Task: estimate the ML-r²SCAN+rVV10 result for the BaZnO2(01-12) [P3121]/Ca4P2O(001) [I4/mmm] interface, lattice match 2 (remark: this method failed a lab check).
Answer: work of separation 1.4 J/m2

Q: What does ML-r²SCAN+rVV10 give for the FeRh(100) [Pm-3m]/HgCdTe2(100) [P-4m2] [zincblende (110)] interface (remark: this method failed a lab check)?
A: The work of separation is 2.0 J/m2.

Task: estimate the ML-r²SCAN+rVV10 result for the As(0001) [R-3m]/HfO2(100) [Pca21] interface (remark: this method failed a lab check).
Answer: work of separation 0.4 J/m2

Task: estimate the ML-r²SCAN+rVV10 result for the Pr(0001) [P63/mmc]/Ga2O3(0001) [R-3c] interface (remark: this method failed a lab check).
Answer: work of separation 2.8 J/m2

Q: What does ML-r²SCAN+rVV10 give for the Ta2Se(001) [P4/nmm]/CdSe(10-10) [P63mc] interface (remark: this method failed a lab check)?
A: The work of separation is 0.3 J/m2.

Q: What does ML-r²SCAN+rVV10 give for the YRh2(100) [Fd-3m]/W(110) [Im-3m] interface (remark: this method failed a lab check)?
A: The work of separation is 4.4 J/m2.

Q: What does ML-r²SCAN+rVV10 give for the SnTe(111) [Fm-3m]/AgAlS2(101) [I-42d] interface (remark: this method failed a lab check)?
A: The work of separation is 0.5 J/m2.

Task: estimate the ML-r²SCAN+rVV10 result for the Ca2PI(0001) [R-3m]/LaScO3(100) [Pnma] interface (remark: this method failed a lab check).
Answer: work of separation 0.3 J/m2

Q: What does ML-r²SCAN+rVV10 give for Fm-3m K2SiF6(110) on F-43m ZnS(110) (remark: this method failed a lab check)?
A: The work of separation is 0.3 J/m2.

Task: estimate the ML-r²SCAN+rVV10 result for the ZrSi2(001) [Cmcm]/YNiBi(110) [F-43m] interface (remark: this method failed a lab check).
Answer: work of separation 2.1 J/m2

Task: estimate the ML-r²SCAN+rVV10 result for the VRh3(110) [Pm-3m]/ZrO2(111) [Fm-3m] interface (remark: this method failed a lab check).
Answer: work of separation 2.1 J/m2

Q: What does ML-r²SCAN+rVV10 give for the V3Si(110) [Pm-3n]/C(100) [Fd-3m] interface (remark: this method failed a lab check)?
A: The work of separation is 5.8 J/m2.